Q: What does ML-r²SCAN give for trigonal BaSrCaWO<sub>6</sub> (P3<sub>1</sub>21, No. 152)?
A: The CBM effective mass is 1.16 m_0.

Task: estimate the ML-r2SCAN+rVV10 result for Rb3Na3CdBr8 (R-3m).
Answer: CBM effective mass 0.48 m_0

Task: estimate the ML-HSE06 with spin-orbit coupling where it matters, over all directions result for cubic BeZnC (F-43m, No. 216).
Answer: CBM effective mass 0.29 m_0

Q: What does ML-r2SCAN+rVV10 give for KNaI2 (R-3m)?
A: The CBM effective mass is 0.31 m_0.

Q: What does ML-r2SCAN+rVV10 give for hexagonal ordered WSe<sub>1.5</sub>S<sub>0.5</sub> (P-6m2, No. 187)?
A: The CBM effective mass is 0.46 m_0.

Q: What does ML-r2SCAN+rVV10 give for trigonal LiBaScBr<sub>6</sub> (P-31c, No. 163)?
A: The CBM effective mass is 15.2 m_0.

Q: What does ML-r2SCAN+U give for monoclinic NiMoF<sub>7</sub> (P2<sub>1</sub>, No. 4)?
A: The CBM effective mass is 22.4 m_0.

Task: estimate the ML-r2SCAN+rVV10 result for tetragonal Rb<sub>2</sub>HfI<sub>2</sub>Cl<sub>4</sub> (I4/mmm, No. 139).
Answer: CBM effective mass 1.95 m_0

Q: What does ML-r2SCAN+U give for hexagonal Sc<sub>2</sub>Bi<sub>2</sub>O<sub>7</sub> (P6<sub>3</sub>, No. 173)?
A: The CBM effective mass is 1.61 m_0.

Q: What does ML-r2SCAN+U give for rhombohedral BiCrO<sub>3</sub> (R3c, No. 161)?
A: The CBM effective mass is 0.59 m_0.

Q: What does ML-r2SCAN+rVV10 give for monoclinic Tl<sub>3</sub>BiSe<sub>3</sub> (P2<sub>1</sub>/m, No. 11)?
A: The CBM effective mass is 0.232 m_0.

Task: estimate the ML-r2SCAN+rVV10 result for C14H13NOS (P21).
Answer: CBM effective mass 5.8 m_0

Q: What does ML-r²SCAN give for monoclinic Al<sub>2</sub>BC<sub>4</sub>N<sub>7</sub> (C2/m, No. 12)?
A: The CBM effective mass is 1.24 m_0.

Q: What does ML-r²SCAN give for monoclinic K<sub>3</sub>YSc<sub>2</sub>S<sub>6</sub> (C2/m, No. 12)?
A: The CBM effective mass is 0.73 m_0.

Q: What does ML-r²SCAN give for rhombohedral Sr<sub>3</sub>Y(LaO<sub>3</sub>)<sub>3</sub> (R-3, No. 148)?
A: The CBM effective mass is 0.72 m_0.

Task: estimate the ML-r2SCAN+rVV10 result for triclinic C<sub>12</sub>H<sub>11</sub>N<sub>3</sub>O<sub>7</sub> (P-1, No. 2).
Answer: CBM effective mass 8.2 m_0